# Approximate values from a learned model

1. trigonal palladium magnesium oxide PdMg2O6 [No. 162]: ML-r2SCAN+U+rVV10 bulk modulus 154 GPa
2. hexagonal scandium zinc tin phosphide Sc18ZnSn2P6 [No. 189]: ML-r2SCAN bulk modulus 88 GPa